Machine-learning estimates, not calculations

* P213 RuSi(110) on F-43m NdPdBi(100): ML-r2SCAN+rVV10 W$_{sep}$ 2.3 J/m²